Formula  Space group  Method  Remark  max. atomic moment [μ_B]
CuPt₃MnS₅  Imm2  ML-r2SCAN+rVV10  -  3.7
CuScAlO₄  P4₁22  ML-DFT-r2SCAN  -  0.7
Ti₄Co₂Sb₂O₁₃  P2₁  ML-r2SCAN+U  -  2.5
ZrNiPt  Pmmn  ML-DFT-r2SCAN  -  0.23
HoRu₂H₂  I4/mmm  ML-DFT-r2SCAN  4f moments left out  0.4
Mg2Sc2VO2  I4/mmm  ML-DFT-r2SCAN  -  2.0
ReCrB₄  Pmma  ML-DFT-r2SCAN  -  1.2
SrZnMn(SeO₄)₂  P-1  ML-r2SCAN+U  -  4
Fe₃Co₁₂Zn  Im-3m  ML-DFT-r2SCAN  -  2.9
Y₂Ti₂NiSn₄Pd₂  Fmmm  ML-DFT-r2SCAN  -  0.7
GdAg₃Te₃  R-3  ML-DFT-r2SCAN  -  7
La₂Ti₆Nb₆Zn₇Co₈  P4mm  ML-DFT-r2SCAN  -  1.4
K₂Co(SeO₃)₂  C2/m  ML-r2SCAN+U+rVV10  -  2.6
AlCu₄Se₈  F-43m  ML-DFT-r2SCAN  -  0.13
Fe₃GeSb₂Mo₇As₃  Cmmm  ML-DFT-r2SCAN  -  2.8
Ba₂MgCu₃As₄  P-4m2  ML-DFT-r2SCAN  -  0.15
GaAsRu₁₀C₄  C2/m  ML-DFT-r2SCAN  -  0.30
RaCrS₂  P4/nmm  ML-r2SCAN+rVV10  -  3.5
CeMgAg  P-62m  ML-DFT-r2SCAN  -  1.0
Ti₁₅IrS₃₂  P-1  ML-DFT-r2SCAN  -  0.24
Mg₃RuO₅  P4/mbm  ML-DFT-r2SCAN  -  1.1
YFe₂V₂B  Cmmm  ML-DFT-r2SCAN  -  2.3
RuWO₅  C2/c  ML-r2SCAN+U  -  0.9
Ga₂Co₄B₂As₂O₁₅  P2₁  ML-DFT-r2SCAN  -  2.5